Estimates, from a fitted model

Columns: ML-estimated formation enthalpy [eV/atom]; ML-estimated Young's modulus [GPa]; ML-estimated highest phonon frequency [cm^-1]
Se0.94Te0.06: 0.02 27 249
Co4La3Sn4: -0.49 110 232
CCa2: -0.19 62 378
Al2Ge2La3Nb3O19: -3.09 150 924
B2O9Sc4: -3.56 210 1255
Ia-3 Cs3AlN2: -0.43 25 678
P4/mnc Al3Cl14Rb5: -2.13 15 478
Fm-3m C0.91Ti0.98Zr0.02: -0.97 450 599